# Surrogate-model predictions (not calculations)

ML-r2SCAN+rVV10 gives non-crystalline Ti0.35Si0.33Al0.24P0.08O1.92 (remark: a learned potential made the glass) an E_form of -3.1 eV atom⁻¹.
ML-r2SCAN+rVV10 gives Ba3P4 (Fdd2) (remark: without LO-TO splitting) an ω_max(Γ) of 405 cm⁻¹.